Predictions of a model fitted to DFT for possibly hypothetical materials (not calculations)

With ML-r2SCAN, we obtain for La4SnSi (space group C2/c) a bare plasma frequency ω_pl of 1.95 eV.

With ML-r2SCAN+U, we obtain for SrCu3Rh4O12 (space group Im-3) a bare plasma frequency ω_pl of 1.56 eV.

Calculations on monoclinic Y₆Bi₃Te₂Se (space group #12) with ML-r2SCAN+rVV10 yield a bare plasma frequency ω_pl of 3.45 eV.

With ML-r2SCAN, we obtain for tetragonal Hf₅IrZn₄ (space group #123) a bare plasma frequency ω_pl of 2.66 eV.